Learned estimates of DFT results for known or invented materials.

[ML-r2SCAN+U] Rb5V3O12 (Ia-3d): net magnetic moment μ = 0.000 μB per atom